Calculated results with some random noise added

- ferroelectric orthorhombic HfO2, C_O-Y_Hf pair: approximate HSE06 energy released by the reaction C_O(-1) + Y_Hf(-1) → C_O–Y_Hf(-2) -0.64 eV
- beta-Ga2O3 (C2/m), one Zr atom in place of a host Ga atom immediately neighbouring one Zr atom in place of a host Ga atom: approximate HSE06 binding energy (positive if they attract) (between neutral defects) -0.22 eV
- 4H-SiC (P63mc), P replacing a C atom paired with S replacing a C atom: approximate HSE06 complex binding energy for total charge +3 -1.22 eV
- orthorhombic Si2N2O, nearest-neighbor pair of substitutional N on the O sublattice and a N_O substitution: approximate HSE06 complex binding energy with E_F at mid-gap -0.54 eV
- wurtzite AlN, substitutional Si on the Al sublattice beside substitutional B on the Al sublattice: approximate HSE06 defect-pair binding energy for B_Al(0) + Si_Al(+1) + e⁻ → B_Al–Si_Al(0) 0.88 eV